Estimates, from a fitted model

# ML-estimated lattice thermal conductivity κ_L [W/(m K)]; ML-estimated Debye characteristic temperature [K]; ML-estimated coefficient of thermal expansion [10⁻⁶ K⁻¹]
CuYbTeO, 2.0 203 15.4
ZnAg₂GeTe₄, 0.8 177 7.9
Ti₀.₈₂₄Zr₀.₁₈₇₂Ta₀.₀₂₀₈Al₀.₉₆₈, 13 495 10.5
Lu4AsGa12, 2.1 281 17.0
Nd₀.₅₁Lu₀.₃₄Sb₁₂Ru₄, 1.5 261 10.4
AlRhS, 10 387 10.3
ZrInAs, 5.4 273 12.4
TiGaTe₃, 1.9 186 13.5